Neural-network predictions for real and hypothetical materials (not calculations):

ML-hybrid DFT (HSE06) gives substitutional arsenic on the tin site (As$_{Sn}$) in cubic hafnium nickel tin (F$\bar{4}$3m) (remark: further charges may be stable) an ε(+/0) − E$_{v}$ of 0.4 eV.
ML-r2SCAN+rVV10 and HSE06 predicts that monoclinic TlNi(SO$_{4}$)(OH) (P2$_{1}$/m) has an ε(0) of 11.
ML-r2SCAN+rVV10 with HSE06 band edges predicts that gold(111) on a dicalcium germanide (001) substrate, lattice match 2 (remark: this method failed a lab check) has a Φ$_{Bn}$ of 0.7 eV.
an ML model of a dielectric-dependent hybrid+SOC predicts that the Bi$_{0.5}$La$_{0.5}$ScO$_{3}$–Ca$_{0.5}$Ba$_{0.5}$TiO$_{3}$ heterointerface grown on SrTiO$_{3}$(001) (remark: this method failed a lab check) has a valence band step from Ba$_{0.5}$Ca$_{0.5}$TiO$_{3}$ to La$_{0.5}$Bi$_{0.5}$ScO$_{3}$ of 0.9 eV.
ML-r2SCAN+rVV10 gives Ge$_{54}$Si$_{46}$ glass (remark: a learned potential made the glass) an elastic modulus of 94 GPa.
ML-r2SCAN+rVV10 gives TlGeI3 (Pnma) an electron band mass of 0.4 m0.
ML-HSE06+SOC gives the GaP$_{0.375}$As$_{0.625}$–In$_{0.375}$Ga$_{0.625}$As$_{0.375}$P$_{0.625}$ heterointerface grown on GaAs(001) (remark: this method failed a lab check) a valence band step from In$_{0.375}$Ga$_{0.625}$As$_{0.375}$P$_{0.625}$ to GaAs$_{0.625}$P$_{0.375}$ of 0.1 eV.
ML-r2SCAN+D3 predicts that amorphous Ga13As7Al5S75 (remark: a learned potential made the glass) has a predicted E$_{g}$ excluding tail states of 1.7 eV.
ML-r2SCAN+U predicts that monoclinic LaCoVO$_{6}$ (C2) has an electron band mass of 15 m0.
ML-r2SCAN+rVV10 predicts that orthorhombic BaMgTe$_{2}$ (Pnma) has an ε(0) of 16.
ML-r2SCAN+D3 predicts that Te$_{58}$Sb$_{27}$Si$_{15}$ glass (remark: a learned potential made the glass) has a formation energy per atom of 0.0 eV/atom.
ML-DFT (r2SCAN) predicts that tetragonal Cu$_{4}$Ag$_{3}$Rh$_{9}$ (I4$_{1}$/amd) has a predicted band gap E$_{g}$ of 0.0 eV.